All results below come from a machine-learned surrogate that estimates what the named method would give; none is a calculation or measurement. Some random noise has been added.

Note that the ML-estimated HSE06 E_bind (neutral defects, > 0 is attractive) for a nickel-on-magnesium substitution paired with a lanthanum-on-magnesium substitution (Ni_Mg–La_Mg) in magnesium oxide is about 1.7 eV.
Note on a nearest-neighbor Ni(B)–V(B) pair in c-BN: association energy (positive if bound) for neutral defects with ML-estimated HSE06 is 2.4 eV.
Checked the ML-estimated HSE06 complex binding energy (neutral pair from neutral constituents, positive means attraction) for the vacancy–nickel complex (Vac_Zr–Niᵢ) in baddeleyite (ZrO₂) and got 7.3 eV.
System: a complex of a Ta dopant on a Ge site and interstitial vanadium in rutile GeO2 (P4_2/mnm); functional: ML-estimated HSE06; binding energy (positive if they attract) (between neutral defects): 0.5 eV.
Property: binding energy (positive if they attract) (between neutral defects); system: a Nb atom occupying a Ge lattice site complexed with Cu in an interstitial position in rutile GeO2; ML-estimated HSE06 value: 1.1 eV.
Within ML-estimated HSE06, the pair binding energy (neutral charge states, negative if unbound) for a defect pair in MoSe2 monolayer with the silver adatom next to beryllium substituting for Mo comes to 1.8 eV.
At the ML-estimated HSE06 level, the binding energy (positive if they attract) (between neutral defects) for a Na-on-Si substitution adjacent to a missing Si atom in sinoite (Si₂N₂O) is 4.09 eV.
The ML-estimated HSE06 association energy for neutral pair from neutral constituents (isolated defects minus complex) for a vacancy of S next to interstitial Zr in zinc-blende ZnS (F-43m) is 3.0 eV.
Note that the ML-estimated HSE06 binding energy (positive if they attract) (between neutral defects) for V_O–Bi_Si in quartz (SiO2) (No. 154) is 4.4 eV.
Based on ML-estimated HSE06, the pairing energy for neutral defects (isolated defects minus complex) for the phosphorus-chlorine pair (P(As)–Cl(As)) in zinc-blende aluminium arsenide is estimated at 0.46 eV.
The binding energy (positive if they attract) (between neutral defects) for a pair made of a Ni-on-Zn substitution and the Ti interstitial (Ni_Zn–Ti_i) in wurtzite zinc(II) oxide (No. 186), according to ML-estimated HSE06, is about 3.84 eV.
The ML-estimated HSE06 prediction for the binding energy (positive if they attract) (between neutral defects) of Ga on Y's site next to Zr on Y's site in cubic Y2O3 (Ia-3) is 0.5 eV.
For a Mn-on-Si substitution paired with a C interstitial in 3C-CSi (F-43m), the binding energy (neutral pair from neutral constituents, isolated defects minus complex) expected from ML-estimated HSE06 is about 2.1 eV.
Q: What is the ML-estimated HSE06 association energy for neutral pair from neutral constituents (isolated defects minus complex) for a defect pair of hydrogen at the oxygen position and scandium at the aluminum position (H_O–Sc_Al) in θ-aluminum oxide (C2/m, #12)? A: 0.1 eV.
